Surrogate-model predictions

hexagonal GeO2, F_O substitutional defect next to Sn at a site normally held by Ge
functional: ML-HSE06
defect-pair binding energy for F_O(+1) + Sn_Ge(0) → F_O–Sn_Ge(+1): 0.21 eV

beta-Si3N4 (P63/m), I on N's site next to S on N's site
functional: estimated HSE06
binding energy when E_F lies at the valence band's top: -0.85 eV

β-Ga2O3 (C2/m), vacancy of Ga next to a vacancy of Ga
functional: ML-predicted HSE06
binding energy, neutral complex from neutral partners: 1.65 eV

wurtzite GaN (P63mc), Mg at a Ga site paired with an Y atom occupying a Ga site
functional: surrogate HSE06
energy gain upon Mg_Ga(-1) + Y_Ga(0) → Mg_Ga–Y_Ga(-1): 0.01 eV

monoclinic HfO2, nearest-neighbour configuration of the Si_Hf substitutional defect and one Be atom in place of a host Hf atom
functional: ML-estimated HSE06
pair binding energy (Be_Hf(-2) + Si_Hf(-1) → Be_Hf–Si_Hf(-3)): 0.35 eV

HfZrO4 (Pc), Ag on Hf's site next to N on O's site, an ordered alloy
functional: estimated HSE06
complex binding energy, Ag_Hf(-3) + N_O(+1) → Ag_Hf–N_O(-2): 1.23 eV

theta-Al2O3, complex of the Al monovacancy and S at a site normally held by O at nearest-neighbour separation
functional: ML-estimated HSE06
binding energy (positive if they attract) (between neutral defects): 5.12 eV

bulk 2H-WS2, complex of a Na_W substitution and Y in place of one W atom
functional: estimated HSE06
stabilization energy of the pair in Na_W(-1) + Y_W(0) → Na_W–Y_W(-1): 1.47 eV

SiGe, ordered as zinc blende (the real alloy is random), complex of a B_Ge substitution and a P_Ge substitution
functional: surrogate HSE06
binding energy (positive if they attract) (B_Ge(-1) + P_Ge(+1) → B_Ge–P_Ge(0)): 0.2 eV

alpha-quartz SiO2 (P3221), O at an interstitial site as a nearest neighbour of Ca at a site normally held by Si
functional: ML-HSE06
fixed-charge binding energy (q = -1): 2.21 eV

wurtzite AlN (No. 186), complex of interstitial vanadium and Y incorporated on the Al sublattice
functional: estimated hybrid DFT (HSE06)
binding energy (positive if they attract) (between neutral defects): 0.59 eV

monoclinic ZrO2, F atom at an interstitial site beside a Zr vacancy
functional: surrogate HSE06
neutral complex dissociation energy: 0.59 eV